These calculated values have been blurred a little, so none is exact.

Estimated solute segregation energy ΔE_seg referenced to a bulk-like site in Si for indium occupying the silicon site at the interface of GaP grown on (001)-oriented silicon (1.69×10¹⁴ atoms/cm²) (approximate r²SCAN): about -0.83 eV.
[approximate r²SCAN] The ΔE_seg (GaN bulk → interface) for a substitutional B impurity (Ga or In site) at the In₀.₂₅Ga₀.₇₅N/GaN(0001) interface (0.71×10¹⁴ atoms/cm²) is about -0.3 eV.
We consider a substitutional N impurity (As or P site) at the In₀.₅Ga₀.₅P/GaAs(001) interface (0.78×10¹⁴ atoms/cm²), for which the approximate r²SCAN ΔE_seg (In₀.₅Ga₀.₅P bulk → interface) is about 0.06 eV.
Approximate HSE | an interstitial copper atom at the interface of Al₀.₅Ga₀.₅As grown on (001)-oriented GaAs (1.56×10¹⁴ atoms/cm²) | ΔE_seg (GaAs bulk → interface) | -0.2 eV
Using approximate r²SCAN, we find that the ΔE_seg (GaAs bulk → interface) for substitutional Sb on the As site at the AlAs/GaAs(001) interface (1.56×10¹⁴ atoms/cm²) is about -0.1 eV.
Using approximate r²SCAN, we find that the ΔE_seg (In₀.₅Ga₀.₅P bulk → interface) for Cd in place of Al, Ga or In at the interface of In0.5Al0.5P on In0.5Ga0.5P(001) (0.78×10¹⁴ per cm²) is about 0.1 eV.
Approximate HSE puts the ΔE_seg (Si₀.₅Ge₀.₅ bulk → interface) for substitutional Zn on Ge or Si sites at the Si₀.₅Ge₀.₅/Si(110) interface (1.19×10¹⁴ atoms/cm²) (remark: the alloy is an ordered stand-in) at 0.03 eV.
For N in place of As at the interface of In0.5Al0.5As on In0.5Ga0.5As(001) (0.72×10¹⁴ per cm²), the ΔE_seg (In₀.₅Ga₀.₅As bulk → interface) at the approximate r²SCAN level of theory is about -0.58 eV.
The approximate HSE data give the solute segregation energy ΔE_seg referenced to a bulk-like site in Ge for a substitutional Pb impurity (Ge or Si site) at the Ge-on-Si(110) interface (1.59×10¹⁴ atoms/cm²) as about -0.02 eV.
We report the approximate r²SCAN ΔE_seg (Si₀.₇₅Ge₀.₂₅ bulk → interface) for Te substituting for Ge or Si at the Si/Si₀.₇₅Ge₀.₂₅(001) interface (1.66×10¹⁴ atoms/cm²) (remark: the alloy is an ordered stand-in) as -0.14 eV.
Note that the approximate r²SCAN ΔE_seg (GaAs bulk → interface) for Zn in place of Al or Ga at the interface of AlAs on GaAs(001) (1.56×10¹⁴ per cm²) is about 0.06 eV.
Our approximate r²SCAN estimate of the solute segregation energy ΔE_seg referenced to a bulk-like site in Ge for beryllium occupying the germanium site at the interface of GaAs grown on (110)-oriented germanium (1.46×10¹⁴ atoms/cm²) is about -0.1 eV.
Property: ΔE_seg (Al₀.₅Ga₀.₅As bulk → interface); system: substitutional Bi on the As site at the Al₀.₅Ga₀.₅As/GaAs(001) interface (1.56×10¹⁴ atoms/cm²); approximate r²SCAN value: about -0.19 eV.
For reference, the approximate HSE ΔE_seg (InP bulk → interface) for a substitutional Si impurity (Al or In site) at the In₀.₅Al₀.₅As/InP(001) interface (1.43×10¹⁴ atoms/cm²) is 0.0 eV.
Here the ΔE_seg (GaAs bulk → interface) for substitutional Bi on the As site at the In₀.₂₅Ga₀.₇₅As/GaAs(001) interface (1.56×10¹⁴ atoms/cm²) is given by approximate r²SCAN as about 0.08 eV.
